Surrogate-model predictions:

crystal & method & valence band offset (film relative to the substrate) [eV] \\
\hline
Pnnm FeAs2(010) on P-42m AgIn5Se8(001) & ML-r²SCAN+rVV10 with HSE06 band edges & 0.02 \\
trigonal La2O3 (01-11)/tetragonal Bi2O2Se (103) stack & ML-r²SCAN+rVV10 with HSE06 band edges & -1.47 \\
C2/m Al2O3(100) on Pnma LaYO3(100) & ML-r²SCAN+rVV10 with HSE06 band edges & -0.40 \\
monoclinic ZrS3 (001)/orthorhombic Bi2SiO5 (110) stack & ML-r²SCAN+rVV10 with HSE06 band edges & -0.75 \\
MoSi2-type OsAl2 (001)/γ-Bi2MoO6 (120) stack, lattice match 2 & ML-r²SCAN+rVV10 with HSE06 band edges & 2.30 \\
cubic NaF (100)/antifluorite K2Te (110) stack & ML-r²SCAN+rVV10 with HSE06 band edges & -4.55 \\
P-4m2 Si3Ge(112) [diamond structure (110)] on R-3m B6P(01-12) & ML-r²SCAN+rVV10 with HSE06 band edges & 1.69 \\
orthorhombic Zn2SnO4 (001) [spinel (100)]/perovskite YScO3 (110) stack & ML-r²SCAN+rVV10 with HSE06 band edges & 0.33 \\
P-3m1 MgO2H2(0001) on P41212 TeO2(101) & ML-r²SCAN+rVV10 with HSE06 band edges & 0.70 \\
tetragonal BaAu2O4 (112)/cubic GaAs (111)B stack & ML-r²SCAN+rVV10 with HSE06 band edges & -1.54 \\
I41/a CaMoO4(001) on Fd-3m C(110) & ML-r²SCAN+rVV10 with HSE06 band edges & -2.42 \\
P63mc BeO(11-20) on Fd-3m Ge(110), fit 3 & ML-r²SCAN+rVV10 with HSE06 band edges & -4.37 \\
cubic CdSe (110)/defect chalcopyrite ZnAl2Se4 (100) stack & ML-r²SCAN+rVV10 with HSE06 band edges & 0.66 \\
I4/mmm La2O2Te(101) on P212121 BaSiO3(001) & ML-r²SCAN+rVV10 with HSE06 band edges & 3.40 \\
rhombohedral InF3 (01-12)/tetragonal SnO2 (100) stack & ML-r²SCAN+rVV10 with HSE06 band edges & -1.88 \\
perovskite LaRhO3 (100)/cubic SnTe (110) stack & ML-r²SCAN+rVV10 with HSE06 band edges & -1.51 \\